Q: What does ML-hybrid DFT (HSE06) give for AlSiCN (P3m1)?
A: The birefringence is 0.038.

Q: What does ML-hybrid DFT (HSE06) give for Zn3Al2Se6 (C2)?
A: The birefringence is 0.019.

Q: What does ML-hybrid DFT (HSE06) give for PdNCl (R-3m)?
A: The birefringence is 0.742.

Task: estimate the ML-r²SCAN+U and HSE06 result for CaMn2P2 (I4/mmm).
Answer: birefringence 0.123

Task: estimate the ML-DFT (r2SCAN) result for SrBiO(SbO4) (P-1).
Answer: birefringence 0.101

Task: estimate the ML-hybrid DFT (HSE06) result for RaCaFeSeO6 (P-3m1).
Answer: birefringence 0.037

Q: What does ML-hybrid DFT (HSE06) give for ZnScTi(PO4)3 (R3c)?
A: The birefringence is 0.012.

Task: estimate the ML-HSEsol, of the electrons alone, at long wavelengths result for Ga4PbO8 (R3m).
Answer: birefringence 0.061

Task: estimate the ML-hybrid DFT (HSE06) result for Ca3MgHf2Zr2O12 (P4_2/n).
Answer: birefringence 0.009

Q: What does ML-r²SCAN and r²SCAN+rVV10 give for ScSb3Te6 (P2_1/c)?
A: The birefringence is 0.936.

Task: estimate the ML-DFT (r2SCAN) result for Ba3Re4P40 (P-1).
Answer: birefringence 0.139

Task: estimate the ML-HSE06, on the structure from r²SCAN+U, of the electrons alone, at long wavelengths result for LiGdTi2O6 (Pmc2_1).
Answer: birefringence 0.095

Q: What does ML-PBEsol+U give for SrCdF4 (Cmc2_1)?
A: The birefringence is 0.026.

Task: estimate the ML-DFT (r2SCAN) result for SrBiO(AsO4) (P-1).
Answer: birefringence 0.111

Q: What does ML-hybrid DFT (HSE06) give for InSb2AuO8 (Amm2)?
A: The birefringence is 0.289.

Task: estimate the ML-r²SCAN+rVV10 and HSE06 result for EuBr2 (P2_1/c).
Answer: birefringence 0.027